Surrogate-model predictions

* Pnma TiSi(210) on Pm-3m Ni3Si(100): estimated r2SCAN+rVV10 interface separation energy 4.72 J/m²